Machine-learning estimates for real and hypothetical materials (not first-principles results):

A missing Sc atom (VSc) in Sc2WO6 [P2_12_12_1] (under the most favorable growth conditions for the defect) was studied in ML-r2SCAN with HSE06 band edges (remark: further charges may be stable), where its formation energy with Fermi level in mid gap equals 2.43 eV.